Compound, Theory, Remark, Result
amorphous Ge22Ga10S68, ML-r²SCAN+D3, a learned potential made the glass, estimated bandgap energy with band tails omitted 2.17 eV
amorphous As10Sb6Se84, ML-HSE06 hybrid DFT, a learned potential made the glass, estimated bandgap energy with band tails omitted 1.97 eV
amorphous Ge55S28Se13Si4, ML-HSE06 hybrid DFT, a learned potential made the glass, estimated bandgap energy with band tails omitted 1.73 eV
amorphous Te82Si11Sb7, ML-r²SCAN+D3, a learned potential made the glass, estimated bandgap energy with band tails omitted 0.97 eV
amorphous As55Ge11Se34, ML-r²SCAN+D3, a learned potential made the glass, estimated bandgap energy with band tails omitted 1.46 eV
amorphous Ge23Sc18Sb13Se46, ML-r²SCAN+D3, a learned potential made the glass, estimated bandgap energy with band tails omitted 1.61 eV
amorphous S75As14Te11, ML-r²SCAN+D3, a learned potential made the glass, estimated bandgap energy with band tails omitted 1.73 eV
amorphous SiO2-Al2O3-TiO2 (molar ratio 80.4:8.7:10.9), ML-HSE06 hybrid DFT, a learned potential made the glass, estimated energy gap including band tails 4.72 eV